# Estimates from a network trained on simulations for possibly hypothetical materials (not simulated directly)

amorphous C37Te40Se23 was studied in ML-r2SCAN+rVV10 (remark: a learned potential made the glass), where its formation energy per atom (E_form) equals 0.04 eV per atom.
Ge/AlP on In0.25Al0.75P(001) was studied in ML-HSE06+SOC (remark: this method failed a lab check), where its conduction band discontinuity ΔE_c (positive if higher in AlP) equals -0.48 eV.
Sn(SO4)F2 (P2_1/c, no. 14) was studied in ML-HSE06, where its estimated VBM–CBM gap equals 5.06 eV.
RbKBeI4 (P2_1/m, no. 11) was studied in ML-r2SCAN+rVV10, where its hole effective mass m_p* equals 1.16 mₑ.
Ba2HgUS6 (R3, no. 146) was studied in ML-HSE06, where its estimated VBM–CBM gap equals 1.79 eV.
Within ML-r2SCAN with hybrid band edges, amorphous Ga0.7La0.3O1.09N0.27 deposited on GaN (remark: a learned potential made the glass; this method failed a lab check) is found to have a ΔE_c (Ga0.7La0.3O1.09N0.27 relative to GaN) of 0.81 eV.
Ca6Sn2CAs (P21/c) was studied in ML-r2SCAN+rVV10, where its free-carrier plasma frequency equals 1.77 eV.
amorphous Ta45La32Hf23 oxide was studied in ML-r2SCAN with HSE06's shift (remark: a learned potential made the glass; this method failed a lab check), where its estimated Tauc gap equals 5.01 eV.
Within ML-r²SCAN, PbP2O7 (P21/c) is found to have an estimated VBM–CBM gap of 2.70 eV.
SiGe(001) covered by NbCr2 was studied in ML-r2SCAN with HSE06 band edges (remark: this method failed a lab check), where its φ_Bn equals 0.59 eV.
Within ML-r2SCAN with HSE06 band edges, the point defect Li_Nb in ordered LiTa0.75Nb0.25O3 (R3, no. 146) (defect formation energy minimized over growth conditions) (remark: further charges may be stable) is found to have a formation energy with the Fermi level at midgap of 2.98 eV.
Within ML-r²SCAN, La in Pt at 550 K is found to have a Gibbs energy of GB segregation of -1.41 eV.
Be(0001) deposited on KBr(110) was studied in ML-r2SCAN+rVV10 (remark: this method failed a lab check), where its reversible work per unit area to separate the interface into two free surfaces equals 0.28 J m⁻².
Within ML-r²SCAN, amorphous HfSiO4 with an InIr metal gate (remark: a learned potential made the glass) is found to have a rigid work of separation of 0.47 J m⁻².
Within ML-r2SCAN+rVV10, Al4CO4(110) [Cmc2_1] with a LiF(100) [Fm-3m] overlayer (remark: this method failed a lab check) is found to have a work per unit area to separate the interface into two free surfaces of 0.65 J m⁻².
Cd2TeSe (P-4m2) was studied in ML-r²SCAN, where its estimated VBM–CBM gap equals 0.94 eV.
Hf0.76Ta0.09Al0.08Zr0.07Ox glass was studied in ML-r2SCAN+rVV10 (remark: a learned potential made the glass), where its modulus of elasticity equals 147 GPa.
Within ML-r2SCAN with HSE06 band edges, the point defect Al_Zr in Sr6ZrO8 (Fm-3m, no. 225) (remark: further charges may be stable) is found to have a (-/0) defect level above the top of the valence band of 1.60 eV.
Within ML-r2SCAN with HSE06 band edges, the point defect W_Ta in CsTa3O8 (C2/c, no. 15) (remark: further charges may be stable) is found to have a (-/0) defect level above the top of the valence band of 4.31 eV.
Within ML-r2SCAN with HSE06 band edges, the point defect N_Se in CuBSe2 (Pna2_1, no. 33) (remark: further charges may be stable) is found to have a (-/0) defect level above the top of the valence band of 0.06 eV.
Within ML-HSE06, TlCaPuBr6 (P-31c, no. 163) is found to have an estimated VBM–CBM gap of 3.55 eV.
Within ML-r2SCAN+U, the neutral point defect V_O in BiCrO3 (R3m, no. 160) (O-rich regime) is found to have an energy of formation of 4.34 eV.
a Zr2N2S(0001) [P6_3/mmc]/BaTiO3(110) [P4mm] heterostructure was studied in ML-r2SCAN+rVV10 with HSE06 band edges, where its valence band discontinuity ΔE_v (positive if higher in Zr2N2S) equals 2.28 eV.
Within ML-r²SCAN, LaLu2GaTe6 (Cmc21) is found to have a bulk modulus of 33.6 GPa.
Bi and Y on each other's sites in BiY7O12 (I212121) (charge: 0) was studied in ML-r²SCAN, where its ΔE for site exchange of a nearby atom pair equals 0.18 eV.
Within ML-r²SCAN, amorphous SiO2 with a Tl3Cu metal gate (remark: a learned potential made the glass) is found to have a rigid work of separation of 0.11 J m⁻².
Within ML-r2SCAN+U, the (112) surface of ZnMoO4 (Cmcm, no. 63) (from the bulk band edges) is found to have an ionization potential of 8.22 eV.
amorphous ZrO2 with a PtPd metal gate was studied in ML-r²SCAN (remark: a learned potential made the glass), where its rigid work of separation equals 1.33 J m⁻².
amorphous Al2O3 with an Os3Pt metal gate was studied in ML-r²SCAN (remark: a learned potential made the glass; this method failed a lab check), where its effective work function equals 4.88 eV.
Within ML-r²SCAN, Ti2B2O7 (C2/m, no. 12) is found to have a bulk modulus of 220 GPa.
Nb3Mo3Al2 (R32, no. 155) was studied in ML-r²SCAN, where its bulk modulus equals 198 GPa.
The (110) surface of ScRhNiGe (F-43m, no. 216) was studied in ML-r²SCAN, where its r²SCAN adsorption energy of O equals -1.69 eV.